Neural-network predictions for possibly hypothetical materials (not calculations).

When Ga2Ir3Pt5 in No. 12 is calculated with ML-r2SCAN meta-GGA, the unscreened free-carrier plasma energy ħω_p is 3.44 eV.